Estimates from a network trained on simulations for real and hypothetical materials (not first-principles results)

With ML-r2SCAN+rVV10, we obtain for Rb4BaMg2Sn2Bi2Sb2 (Amm2) a m_h* of 0.56 m_e.
With ML-r2SCAN with HSE06 band edges, we obtain for a tin atom occupying a silicon lattice site in titanite-type CaAlSiO4F (in the growth that favours it most) (remark: further charges may be stable) a formation energy with the Fermi level at midgap of 2.23 eV.
Calculations on the interface of Al0.4375Ga0.5625As with Ge on AlAs0.25P0.75(001) with ML-HSE06+SOC (remark: this method failed a lab check) yield a VBM of Al0.4375Ga0.5625As relative to Ge of -0.92 eV.
With ML-HSE06, we obtain for MgRuF6 (R-3) an electronic contribution to the dielectric constant of 2.38.
Calculations on Ge2ReO6 (P1) with ML-HSE06 yield a predicted bandgap energy of 1.96 eV.
Calculations on the (210) surface of Gd2W3O12 (Fm-3m) with ML-r²SCAN yield a surface energy of 0.62 J/m^2.
With ML-r2SCAN+rVV10, we obtain for a-Al0.76Sr0.24O1.38 (remark: a learned potential made the glass) an E of 101 GPa.
With ML-HSE06, we obtain for the (010) surface of AgAlTeSe (Cc) (from the bulk band edges) a valence band maximum below the vacuum level of 5.94 eV.
Calculations on GdCuP2 (P4/nmm) with ML-r²SCAN yield a ΔE_f of -0.99 eV atom⁻¹.
Calculations on ZrRu(110) on top of AlAs(110) with ML-r2SCAN+rVV10 (remark: this method failed a lab check) yield an interfacial work of separation of 2.56 J/m^2.
With ML-r²SCAN, we obtain for RuIr3S8 (Immm) an average linear thermal expansion coefficient at 300 K of 6.2 10⁻⁶/K.
With ML-r2SCAN+U, we obtain for the (0001) surface of InGaW2O8 (P-3m1) (from the bulk band edges) a valence band maximum below the vacuum level of 6.90 eV.
Calculations on Sr_i diffusion in Sr2Sn (Fm-3m) (ion charge: 2, path: the easiest) with ML-HSE06 on a learned potential's paths yield an E_mig of 0.58 eV.
With ML-r²SCAN, we obtain for LaRhGa3(110) (I4mm) a meta-GGA (r2SCAN) adsorption energy for *S of -2.19 eV.
With ML-r²SCAN, we obtain for amorphous Si79Al21 oxynitride with 35% N (remark: a learned potential made the glass) a static relative permittivity of 6.26.
With ML-r2SCAN+rVV10 with HSE06 band edges, we obtain for 1L-MoS2 contacted by Ni(111) (remark: this method failed a lab check) an n-type Schottky barrier height of 0.77 eV.